Surrogate-model predictions.

Compound  Space group  Functional  Formation energy per atom [eV/atom]
C8H16N6O6S2  P-1  ML-r2SCAN+rVV10  -0.42
Al31 Fe8 Ir3 Os5  Pmm2  ML-r²SCAN  -0.49
Bi2 Pd2 Sr1  P4/nmm  ML-r2SCAN+rVV10  -0.62
Cr1 O6 Se1 Sr1  P-6m2  ML-r²SCAN  -1.79